Estimated by a model fitted to DFT

When Hf on Si's site next to S on O's site in α-quartz SiO2 [P3221] is calculated with estimated HSE06 hybrid DFT, the binding energy Eb (> 0 is attractive) for Hf_Si^{×} + S_O^{••} + 2 h⁺ → (Hf_Si-S_O)^{••••} is 2.55 eV.
We ran ML-predicted HSE06 hybrid DFT on the Li-Cu pair (Li_i–Cu_Hf) in hafnia [Pca2_1] and found that its binding energy Eb (> 0 is attractive) for Cu_Hf′′′ + Li_i^{•} → (Cu_Hf-Li_i)′′ is 1.71 eV.
We ran ML-estimated HSE06 hybrid DFT on the Cr-vacancy pair (Cr_i–V_O) in cubic scandia and found that its binding energy Eb (> 0 is attractive) for Fermi energy at mid-gap is -0.07 eV.
We ran ML-predicted HSE06 hybrid DFT on the vanadium interstitial complexed with the Mn interstitial in silicon and found that its binding energy Eb (> 0 is attractive) for Fermi energy at the conduction band edge is 1.29 eV.